Estimated by a model fitted to DFT

formula	method	remark	W_sep [J/m²]
barium zinc oxysulfide (010) with a ruthenium(0001) overlayer	ML-estimated r2SCAN+rVV10	this method failed a lab check: work of separation	1.61
I4/mmm La2O2Te(102) on Immm LiC(101)	ML-estimated r2SCAN+rVV10	-	0.73
AlGaAs2(112) [zincblende (110)] with a Pd4Se(100) overlayer	ML-estimated r2SCAN+rVV10	this method failed a lab check: work of separation	2.35
Fd-3m Ge(110) on C2/c ZnSiO3(110)	ML-estimated r2SCAN+rVV10	-	1.07
P4/mmm TiAl(110) on P42/mnm MgTa2O6(100)	ML-estimated r2SCAN+rVV10	this method failed a lab check: work of separation	1.5
I-42d CuGaS2(110) on Pbca HfO2(010)	ML-estimated r2SCAN+rVV10	-	1.31
zinc selenide (100) with a cubic cesium lead bromide (110) overlayer	ML-estimated r2SCAN+rVV10	-	0.27
hafnium(10-11) with a hexagonal niobium nitride (10-10) overlayer	ML-estimated r2SCAN+rVV10	-	4.12
zinc hexafluorostannate (01-12) with a Ni3Ge(111) overlayer	ML-estimated r2SCAN+rVV10	this method failed a lab check: work of separation	0.43
zirconium carbide (100) with a V3B4(112) overlayer	ML-estimated r2SCAN+rVV10	-	3.45
ruthenium diphosphide (010) with a Ti2AlN(0001) overlayer	ML-estimated r2SCAN+rVV10	this method failed a lab check: work of separation	5.33
HfW2(100) with an AuSn(10-10) overlayer	ML-estimated r2SCAN+rVV10	-	3.66
Fm-3m SrCl2(110) on Fm-3m AgBr(100)	ML-estimated r2SCAN+rVV10	-	0.45
AgScO2(0001) with a copper(II) sulfide (0001) overlayer	ML-estimated r2SCAN+rVV10	this method failed a lab check: work of separation	1.32
I4/mcm CoSn2(100) on P-3m1 PtSe2(0001)	ML-estimated r2SCAN+rVV10	-	0.59
lithium cobalt oxide (10-14) with a bismuth oxyselenide (112) overlayer	ML-estimated r2SCAN+rVV10	-	0.81
calcium tungstate (001) with an YIr2(110) overlayer	ML-estimated r2SCAN+rVV10	this method failed a lab check: work of separation	1.26
Gd2BiO2(101) with a Ru2B3(10-12) overlayer	ML-estimated r2SCAN+rVV10	-	2.25
AgMg(110)/Sc-terminated scandium diboride (0001) (aluminium diboride type) stack	ML-estimated r2SCAN+rVV10	this method has passed no lab check, and failed one on pairs that react	2.29
Cu2CdSnTe4(101) with a magnesium(0001) overlayer	ML-estimated r2SCAN+rVV10	this method failed a lab check: work of separation	1.07
antimony(0001) with a HoHg(111) overlayer	ML-estimated r2SCAN+rVV10	-	1.87
Fm-3m Au(110) on P4/mbm Nb3Si2(110)	ML-estimated r2SCAN+rVV10	-	3.65
ditantalum boride (001) with a CoPt(001) overlayer	ML-estimated r2SCAN+rVV10	-	5.21
Cmcm CrB(021) on P63/mmc TaS2(0001)	ML-estimated r2SCAN+rVV10	-	2.77